Estimated by a model fitted to DFT

When Nb₃Pt(110)/LiTa₃O₈(110) is calculated with ML-estimated r2SCAN+rVV10 (remark: this method failed a lab check: work of separation), the separation work is 2.76 J/m².
We ran ML-estimated r2SCAN+rVV10 on Sr₂NBr(0001)/Cs₂TeBr₆(111) and found that its separation work is 0.27 J/m².
We ran ML-estimated r2SCAN+rVV10 on Ni₃Ge(100)/CdAs₂O₆(101̄0) (remark: this method failed a lab check: work of separation) and found that its separation work is 3.24 J/m².
We ran ML-estimated r2SCAN+rVV10 on LaMg(100)/rhombohedral MoS₂(0001) (remark: this method failed a lab check: work of separation) and found that its separation work is 1.42 J/m².
We ran ML-estimated r2SCAN+rVV10 on Ag₂O(110)/LaVO₄(001) and found that its separation work is 0.92 J/m².
We ran ML-estimated r2SCAN+rVV10 on CoPt(101)/RbTbSe₂(112̄0) (remark: this method failed a lab check: work of separation) and found that its separation work is 1.5 J/m².
We ran ML-estimated r2SCAN+rVV10 on Ni₃C(101̄4)/InOF(011) (remark: this method failed a lab check: work of separation) and found that its separation work is 1.75 J/m².
When CoSn(0001)/Ti₃Al(0001) is calculated with ML-estimated r2SCAN+rVV10, the separation work is 4.56 J/m².
We ran ML-estimated r2SCAN+rVV10 on Pm-3m LiTl(110) on Fm-3m PrH2(111) and found that its separation work is 1.03 J/m².
We ran ML-estimated r2SCAN+rVV10 on ZrB₂(101̄1)/Tc(101̄0) and found that its separation work is 4.4 J/m².
When LaMg₃(100)/SrCO₃(101) is calculated with ML-estimated r2SCAN+rVV10 (remark: this method failed a lab check: work of separation), the separation work is 0.99 J/m².
We ran ML-estimated r2SCAN+rVV10 on P4/mmm MnPd(110) on I4/mmm La2BiO2(101) and found that its separation work is 1.74 J/m².
When Li₃As(0001)/CaF₂(111) is calculated with ML-estimated r2SCAN+rVV10, the separation work is 0.56 J/m².
When Rb₂Se(111)/MgMoN₂(0001) is calculated with ML-estimated r2SCAN+rVV10, the separation work is 1.26 J/m².
When Ta(100)/CsCl(110) is calculated with ML-estimated r2SCAN+rVV10 (remark: this method failed a lab check: work of separation), the separation work is 0.54 J/m².
We ran ML-estimated r2SCAN+rVV10 on Pm-3m Pd3Sn(111) on P63/mmc Nb2GaC(0001) and found that its separation work is 4.14 J/m².
When Fm-3m La(100) on Cmcm Hf3AlN(021) is calculated with ML-estimated r2SCAN+rVV10, the separation work is 2.62 J/m².
When an Au(001) coating on Sr-terminated orthorhombic perovskite-type SrHfO₃(101) is calculated with ML-estimated r2SCAN+rVV10 (remark: this method failed a lab check: a work of adhesion's change between two substrates), the ideal work of separation (W_sep) is 0.95 J/m².
When YNi₂(111)/RuAl(100) is calculated with ML-estimated r2SCAN+rVV10, the separation work is 4.28 J/m².
We ran ML-estimated r2SCAN+rVV10 on ScB₂(0001)/6H SiC(0001)A (remark: this method failed a lab check: work of separation) and found that its separation work is 4.14 J/m².
We ran ML-estimated r2SCAN+rVV10 on Ba₃Nb₂O₈(0001)/La₂O₂S(0001) and found that its separation work is 0.56 J/m².
We ran ML-estimated r2SCAN+rVV10 on GeSb₂Te₄(0001)/CdF₂(110) and found that its separation work is 0.39 J/m².
We ran ML-estimated r2SCAN+rVV10 on Fm-3m Pd(100) on Fd-3m MgCu2(100) and found that its separation work is 3.56 J/m².
We ran ML-estimated r2SCAN+rVV10 on InTe(111)/SrMoO₄(112) (remark: this method failed a lab check: work of separation) and found that its separation work is 0.46 J/m².